A fitted model's guesses for real and hypothetical materials

the AlP0.3125As0.6875–AlP0.5As0.5 heterointerface grown on GaAs(001) was studied in ML-HSE06 with spin–orbit coupling (remark: this method failed a lab check), where its valence-band offset (AlAs0.6875P0.3125 minus AlAs0.5P0.5) equals 0.07 eV.
Within ML-DFT-r2SCAN, CaHgW2O8 (space group I-4) is found to have a shear modulus of elasticity of 28.9 GPa.
Mn3Al2Tl2Cr3O16 (space group C2/m) was studied in ML-r2SCAN+U, where its estimated band gap equals 0.06 eV.
N vacancy in Se18H6F6N2O4 (space group P21/c) was studied in ML-r2SCAN+rVV10 with HSE06 band edges (remark: further charges may be stable), where its (+/0) CTL above the VBM equals 0.73 eV.
a RhPtGe(100) slab (space group F-43m, #216) was studied in ML-DFT-r2SCAN, where its vacuum work function equals 4.88 eV.
Within ML-DD-RSH-CAM, the point defect Y_Ca in CrAgCa2S4 (space group Fmm2, #42) (remark: further charges may be stable) is found to have a (+/0) CTL above the VBM of 1.88 eV.
a Hf3Rh5/4H-SiC(000-1) Schottky junction was studied in ML-r2SCAN with HSE06 band edges (remark: this method failed a lab check), where its electron injection barrier equals 1.27 eV.
Th9Ce3Sr8Ba4P24 (space group P-6m2, #187) was studied in ML-r2SCAN+rVV10, where its m_h equals 0.96 m_e.